| crystal | space group | case | functional | remark | result |
|---|---|---|---|---|---|
| KTl2YCl6 | P21/c | - | ML-r2SCAN+rVV10 | - | hole eff. mass 4 m_0 |
| amorphous Zr67Co26Ta7 | - | - | ML-DFT-r2SCAN | a learned potential made the glass; the modulus is about 15% above a fully relaxed glass's | E 75 GPa |
| Ti4CuAs3PS3 | #30 | - | ML-DFT-r2SCAN | - | electron-phonon resistivity at 300 K 56 μΩ·cm |
| Zn7Ru | #229 | interchange of one Ru atom and one Zn atom, charge: 0 | ML-DFT-r2SCAN | - | total energy change on exchanging the positions of two nearby atoms 0.4 eV |
| FePd5(010) slab | #65 | - | ML-DFT-r2SCAN | - | electron work function 4.8 eV |
| MgSb2O6(001)/Ba2HfSe4(001) [I4/mmm] interface | - | - | ML-r2SCAN+rVV10 with HSE06 band edges | - | valence band discontinuity ΔEv (positive if higher in MgSb2O6) -1.5 eV |
| MgZr4Zn3Ag4F28 | P3m1 | (01-11) surface | ML-r2SCAN+U+rVV10 | - | ionisation energy 7.0 eV |
| LuNbO4 | #15 | F_{O} | ML-r2SCAN with HSE06 band edges | further charges may be stable | (+/0) donor level above the valence band 4.0 eV |
| Sr2ZnSbAs | #11 | - | ML-r2SCAN+rVV10 | - | conduction-band effective mass 0.7 m_0 |
| Mg24Ni7PdO32 | #221 | - | ML-r2SCAN+U | - | estimated VBM–CBM gap 1.6 eV |
| MgGa2O4 | Ama2 | - | ML-DFT-r2SCAN | - | conduction-band effective mass 0.4 m_0 |
| BeCd4O5 | #160 | Sm_{Cd}, growth conditions most conducive to defect formation | ML-r2SCAN+rVV10 with HSE06 band edges | further charges may be stable | defect formation energy at mid-gap -0.9 eV |
| FrAsTeO6 | #149 | - | ML-DFT-r2SCAN | - | clamped-ion permittivity ε∞ computed with the r2SCAN functional 3.0 |
| MgZnBeO3 | #2 | - | ML-DFT-HSE06 | - | optical permittivity ε_opt 3.1 |
| BaFe(CO3)2 | P-1 | at 300 K | ML-r2SCAN+U | - | lattice thermal conductivity κl in the absence of isotopic disorder 1.9 W/(m K) |
| CaAl7 | Fm-3m | - | ML-DFT-r2SCAN | - | K0 73 GPa |